The (011) surface of LiAlC [Pnma] was studied in ML-r2SCAN, where its ionisation energy equals 3.03 eV.